Rough figures, taken from calculations and perturbed at random

approximate HSE06 gives the In_Hf-N_O pair in monoclinic HfO2 in P21/c a binding energy of the neutral pair of 1.79 eV.